Learned estimates of DFT results for possibly hypothetical materials (not calculations).

Compound & Symmetry & System & Theory & Remark & Result \\
\hline
monoclinic Zr3Be2B4 & #12 & - & ML-r2SCAN meta-GGA & - & D_calc 5.48 g/cm3 \\
orthorhombic NaAgTe & #62 & Ag self-interstitial (Ag_i) & ML-r2SCAN+rVV10 with HSE06 band edges & further charges may be stable & transition level ε(1+/0) measured down from the CBM 0.00 eV \\
tetragonal Ir7Au3 & #123 & - & ML-r2SCAN meta-GGA & - & lowest energy among non-FM spin configurations, referenced to FM -1 meV per magnetic atom \\
CsLa2AgS4 & Cmcm & - & ML-r2SCAN+SOC & - & k-linear spin-splitting coefficient of the valence band 0.0000 eV Å \\
hexagonal BTe & #194 & - & ML-HSE06 hybrid DFT & - & αel 6.8 Å³ per formula unit \\
MgAu2Se2S2 & C2 & (100) surface & ML-r2SCAN meta-GGA & - & isotropic part of the surface stress tensor (positive for tension) 0.18 N/m \\
monoclinic Ca2TaPtO6 & #11 & - & ML-r2SCAN+U shifted to the HSE06 gap & - & coefficient of direct absorption for 589 nm light 2.7 per μm \\
monoclinic TaB3H6C2ClO & #12 & - & ML-r2SCAN+rVV10 shifted to the HSE06 gap & - & optical birefringence (λ → ∞) 0.211 \\
tetragonal ZrTaSb & #139 & - & ML-r2SCAN meta-GGA & - & Fermi-surface rms average of vF 4.58 ×10⁵ m/s \\
monoclinic GaAl2As3 & #9 & - & ML-r2SCAN+rVV10 and r2SCAN & - & (e31,f²/ε)_max 0.11 GPa \\
monoclinic YMn2Pt9Au & #12 & - & ML-r2SCAN meta-GGA & - & R at λ = 650 nm 61.1 % \\
trigonal CsNaOsCl6 & #149 & - & ML-r2SCAN+rVV10 & - & formation energy with SOC -1.36 eV/atom \\